Estimates, from a fitted model

compound | ML-estimated fundamental band gap [eV]
Sm3Ta3PbO14: 3.80
Lu1.99Sm0.01O2S [P-3m1, #164]: 4.70
Cs2Pt3Cl8: 2.15
Y2SnS5: 1.49
Ca0.3Sr0.7Pd3O4: 0.22
Cs2AgBi0.19Sb0.81Br6 [Fm-3m]: 2.13
P0.2As1.8Ru: 0.77
EuNdS3: 1.56
Na2Sn2Hg3Se8: 1.81
ZnAsO3: 4.28
Al1.97In0.03O3 [R-3c]: 8.26
CoOCl: 2.67
Na2Al2SiSe6: 3.30
Dy2.85Tb0.15Al0.5SiS7: 2.56
NaInSe1.54S0.46: 2.64
Ce2In3Ag3Te9: 0.84
Tb2Fe4O9: 1.79
BaSrSnS4: 2.83
Sb2Te4O13: 3.86
Zn0.81Mn0.19Te: 2.27
LaBaSbO: 1.07
ZnHg3(TeCl2)2: 2.58
Si2Bi3ClO8: 3.89
Cs6MgBr8: 6.07
Y4Cl5: 0.82
Li3GaP2: 2.23
Cs2ZnSiS4: 4.16
TlCuSbSe3: 0.93
Sc0.3La1.7Ga0.33SbS5: 1.76
CsGa2Cl7: 5.95
KAl0.21Te1.79O6: 1.96
SrGdPrO4: 4.93